To the reader: each result here is what a machine-learned model estimates the named functional would give, not a calculation or measurement. Some random noise has been added.

With exchange and correlation described by estimated r2SCAN+rVV10, the relaxed work of separation for Cr(110) in contact with rock salt-type MgO(110) across an interface containing 1/3 ML of Ti (remark: this method failed a lab check: a work of adhesion's change between two substrates) is 3.1 J/m2.
Q: What is the estimated HSE06 interstitial trapping energy for the defect in Ge made by adding an extra Ag atom between lattice sites to a vacancy whose nearest neighbours include one Al (remark: all defects neutral)? A: 3.0 eV.
For the Y-on-Ti substitution in the first coordination shell of H occupying one O site in SrTiO3, estimated HSE06 gives the binding energy (drop in energy from two distant neutral defects to one neutral pair) as 1.03 eV.
Estimated HSE06 | a defect pair in AlAs with a single Li interstitial next to an interstitial C atom | complex binding energy (sum of the two neutral formation energies minus that of the neutral pair) | about 1.7 eV
